Machine-learning estimates, not calculations

m-HfO2, Be occupying one Hf site directly beside a single B atom replacing Hf by ML-estimated HSE06 → E_B (neutral) 1.52 eV